These calculated values have been blurred a little, so none is exact

| Compound | Case | Theory | Transition level above valence band (+1/0) [eV] |
|---|---|---|---|
| monoclinic hafnium dioxide | N_i-Sn_Hf pair | approximate HSE | 2.34 |